Surrogate-model predictions

{"formula": "silicon", "case": "complex of one Ag atom in place of a host Si atom and a single P atom replacing Si at nearest-neighbour separation", "xc": "ML-predicted HSE06", "binding energy, neutral complex from neutral partners [eV]": 1.51}